Surrogate-model predictions

A complex of an extra, interstitial Cr atom and an O interstitial in polar orthorhombic HfO2 was studied in ML-HSE06, where its complex binding energy, Cr_i(+2) + O_i(0) → Cr_i–O_i(+2) equals 1.05 eV.
The Zn_Ge-Fe_i pair in α-Ge was studied in ML-predicted HSE06, where its binding energy with the Fermi level at mid-gap equals 0.82 eV.
A nearest-neighbor pair of a Ti_In substitution and lanthanum substituting for indium in bixbyite In2O3 was studied in ML-estimated HSE06, where its binding energy (positive if they attract) (between neutral defects) equals 0.18 eV.
Within ML-predicted HSE06, Ag on Ti's site next to Sn on Ti's site in anatase TiO2 in I41/amd is found to have a binding energy (positive if they attract) (Ag_Ti(-3) + Sn_Ti(0) → Ag_Ti–Sn_Ti(-3)) of 0.03 eV.
Within surrogate HSE06, Si on the Zn sublattice directly beside Cu at a site normally held by Zn in zinc-blende ZnSe in F-43m is found to have a binding energy associated with Cu_Zn(-1) + Si_Zn(0) → Cu_Zn–Si_Zn(-1) of 0.25 eV.
Within surrogate HSE06, strontium on the germanium site next to interstitial potassium in rutile GeO2 is found to have a binding energy (positive if they attract) (Sr_Ge(-1) + K_i(+1) → Sr_Ge–K_i(0)) of 0.82 eV.
A single Na atom replacing Ga in the first coordination shell of Ga occupying one As site in zinc-blende GaAs was studied in surrogate HSE06, where its binding energy (positive if they attract) (Ga_As(0) + Na_Ga(-2) → Ga_As–Na_Ga(-2)) equals 0.54 eV.
A Cu interstitial paired with a Ga_i interstitial in alpha-GaN was studied in ML-estimated HSE06, where its association energy for Cu_i(+1) + Ga_i(+3) → Cu_i–Ga_i(+4) equals -0.85 eV.
Interstitial Cr with K at an interstitial site as its nearest neighbour in fluorite CeO2 was studied in ML-predicted HSE06, where its neutral complex dissociation energy equals 0.51 eV.
The nearest-neighbour pair of P at a site normally held by Hf and substitutional B on the Si site in hafnon, HfSiO4 was studied in ML-estimated HSE06, where its energy gain upon B_Si(+1) + P_Hf(+1) → B_Si–P_Hf(+2) equals 0.27 eV.
Within ML-HSE06, a H interstitial paired with interstitial K in CuAu-I ordered InGaAs2 in P-4m2 (an ordered alloy) is found to have a charge-neutral pair binding energy of -0.04 eV.
The nearest-neighbour pair of the Ga-on-Mg substitution and the Mn-on-Mg substitution in rock-salt MgO was studied in ML-predicted HSE06, where its energy gain upon Ga_Mg(+1) + Mn_Mg(+2) → Ga_Mg–Mn_Mg(+3) equals -0.68 eV.
Within surrogate HSE06, a complex of a Zr atom occupying an Al site and a Cr interstitial in wurtzite AlN is found to have an energy gain upon Zr_Al(+1) + Cr_i(+1) → Zr_Al–Cr_i(+2) of -0.2 eV.
In substituting for Cu directly beside a single C atom replacing O in Cu2O in Pn-3m was studied in ML-HSE06, where its pair binding energy (C_O(-1) + In_Cu(+1) → C_O–In_Cu(0)) equals 1.21 eV.
Within surrogate HSE06, a nearest-neighbor pair of a boron vacancy and magnesium at a boron site in cubic BAs in F-43m is found to have a neutral binding energy of 1.18 eV.
The F_O-S_O complex in monoclinic ZrO2 was studied in ML-HSE06, where its binding energy (positive if they attract) (Fermi level at the host's own trapped hole's level) equals -0.7 eV.
In on the C sublattice as a nearest neighbour of the Te-on-Si substitution in 4H-SiC was studied in ML-HSE06, where its binding energy (positive if they attract) (between neutral defects) equals 1.9 eV.
Within surrogate HSE06, one Ti atom in place of a host Be atom paired with a single H interstitial at nearest-neighbour distance in wurtzite BeO in P63mc is found to have a binding energy (Fermi level at the valence band's top) of -1.6 eV.
Within ML-predicted HSE06, Al on Hf's site next to Br on O's site in Hf0.5Zr0.5O2 in hafnia's polar orthorhombic form, with Hf and Zr in alternate (001) planes is found to have a complex binding energy for total charge +2 of 1.82 eV.
A N_O substitution beside Be at an In site in InGaZnO4 in P2/m (an ordered alloy) was studied in ML-predicted HSE06, where its charge-neutral pair binding energy equals 0.58 eV.
Within surrogate HSE06, substitutional Ag on the Si site and C substituting for O on neighbouring sites in α-quartz SiO2 in P3221 is found to have an energy lowering upon pairing, Ag_Si(-2) + C_O(0) → Ag_Si–C_O(-2) of 2.48 eV.
Within ML-estimated HSE06, Br on O's site next to Re on Ga's site in monoclinic Ga2O3 is found to have a stabilization energy of the pair in Br_O(+1) + Re_Ga(+1) → Br_O–Re_Ga(+2) of -0.53 eV.
The 1NN complex of a single Si atom replacing Ca with a single O atom replacing F in fluorite CaF2 was studied in surrogate HSE06, where its defect-pair binding energy for O_F(-1) + Si_Ca(-2) → O_F–Si_Ca(-3) equals -0.12 eV.
C at a site normally held by N and S at a site normally held by O side by side in Si2N2O in Cmc21 was studied in ML-estimated HSE06, where its E_B (neutral) equals 0.14 eV.